Estimated by a model fitted to DFT

{"formula": "hexagonal WB2(10-12) deposited on hexagonal WC(10-11)", "xc": "ML-r²SCAN+rVV10", "work of separation [J/m²]": 4.89}
{"formula": "B2 TiRe(110) deposited on rhombohedral RbDyO2(10-14)", "xc": "ML-r²SCAN+rVV10", "remark": "this method failed a lab check: work of separation", "work of separation [J/m²]": 1.4}
{"formula": "Pnma Sb2Se3(101) on P4/nmm AgLaOS(001)", "xc": "ML-r²SCAN+rVV10", "work of separation [J/m²]": 0.68}
{"formula": "fcc Au(100) deposited on cubic Mo3Si(100)", "xc": "ML-r²SCAN+rVV10", "work of separation [J/m²]": 3.43}